ML-HSE06 + spin-orbit coupling gives the interface of GaAs with ZnS0.75Se0.0625Te0.1875 on a (110) Ge substrate (remark: this method failed a lab check) a valence band offset ΔEv (positive if lower in ZnS0.75Se0.0625Te0.1875) of 0.8 eV.
ML-r²SCAN+U+rVV10 predicts that NbSbF2 (C2/m, #12) has an E_f of -1.9 eV/atom.
ML-DFT (r2SCAN) gives a single copper impurity atom in tungsten a heat of solution ΔH_sol from the pure element of 1.6 eV.
ML-r²SCAN+rVV10 predicts that the Na3LiTe2 (001) surface (P-4m2, #115) has a surface energy per unit area of 0.3 J/m2.
ML-r²SCAN+U predicts that Fe2Ge2MoWO12 (P42nm, #102) has a hole effective mass of 7 mₑ.
ML-DFT (r2SCAN) predicts that the La2PdHgO6 (01-12) surface (R-3, #148) has an ionisation energy of 4.9 eV.
ML-r²SCAN+rVV10 gives single-layer WSSe (Se side down) in contact with PdTe2 an ideal work of separation (unrelaxed) of 0.3 J/m2.
ML-r²SCAN with hybrid band edges predicts that amorphous Al0.9Ho0.1O0.91N0.39/4H-SiC (remark: a learned potential made the glass; this method failed a lab check; 4f levels left out) has a conduction band offset ΔEc (positive if lower in 4H-SiC) of 0.6 eV.
ML-r²SCAN+rVV10 with HSE06 band edges gives Mg2Si(111) contacted by W2C(101) (remark: this method failed a lab check) an electron barrier height of 0.0 eV.
ML-r²SCAN+rVV10 gives ZrTiBi3Pd5 (P3m1, #156) a predicted band gap Eg of 0.0 eV.
ML-DFT (r2SCAN) predicts that the Y3Si2O8F (100) surface (Pnma, #62) (from the bulk band edges) has an ionisation energy of 7.3 eV.
ML-r²SCAN+rVV10 with HSE06 band edges predicts that InSe(0001) [P-6m2] contacted by Pd4S(100) (remark: this method failed a lab check) has an electron barrier height of 0.2 eV.